Approximate values from a learned model for known or invented materials (not calculations).

Calculations on HfTiSbW2C2 in P-1 with ML-r²SCAN yield an elastic shear modulus of 94 GPa.